A fitted model's guesses for materials that may not exist.

compound & symmetry & case & theory & remark & result \\
\hline
ScAl7N8 & #156 & (11-20)-oriented surface, from the bulk band edges & ML-HSE06 & - & E_vac − E_VBM 6.17 eV \\
Si0.67La0.27B0.06O0.824N0.674 glass & - & - & ML-r²SCAN & a learned potential made the glass & zero-frequency dielectric constant 12.0 \\